Predictions of a model fitted to DFT for possibly hypothetical materials (not first-principles results):

AlAu on amorphous HfO2 with 4.5 O/nm² between them
functional: ML-DFT (r2SCAN)
remark: a learned potential made the glass
unrelaxed work of separation: 3.51 J m⁻²

a-SiO$_2$/crystalline Zr$_3$HfN$_4$ interface
functional: ML-DFT (r2SCAN)
remark: a learned potential made the glass
unrelaxed work of separation: 1.09 J m⁻²

a-ZrO$_2$/Pt$_3$Cu interface
functional: ML-DFT (r2SCAN)
remark: a learned potential made the glass
unrelaxed work of separation: 1.61 J m⁻²

NbSi on amorphous ZrO2 with 7 O/nm² between them
functional: ML-DFT (r2SCAN)
remark: a learned potential made the glass
unrelaxed work of separation: 2.90 J m⁻²